Machine-learning estimates, not calculations

Calculations on the tin–nickel complex (Sn_Hf–Ni_i) in monoclinic hafnium dioxide (P21/c) with estimated HSE06 hybrid DFT yield an association energy for (Sn_Hf-Ni_i)^0 from Sn_Hf^0 + Ni_i^0 (> 0 is attractive) of 0.39 eV. With ML-predicted HSE06 hybrid DFT, we obtain for the potassium interstitial complexed with the vanadium interstitial in quartz (silicon dioxide) (P3221) an association energy for (K_i-vanadium_i)^2+ from K_i^1+ + vanadium_i^1+ (> 0 is attractive) of -0.81 eV. Calculations on the silver–germanium complex (Ag_Si–Ge_Si) in silicon with estimated HSE06 hybrid DFT yield an association energy for (Ag_Si-Ge_Si)^1+ from Ag_Si^1+ + Ge_Si^0 (> 0 is attractive) of 0.14 eV. With ML-estimated HSE06 hybrid DFT, we obtain for the germanium–potassium complex (Ge_Si–K_Si) in beta-silicon carbide an association energy for E_F at the CBM (> 0 is attractive) of -0.18 eV. With ML-predicted HSE06 hybrid DFT, we obtain for the germanium–nickel complex (Ge_Zr–Ni_i) in monoclinic zirconium oxide an association energy for (Ge_Zr-Ni_i)^1+ from Ge_Zr^0 + Ni_i^1+ (> 0 is attractive) of 0.71 eV.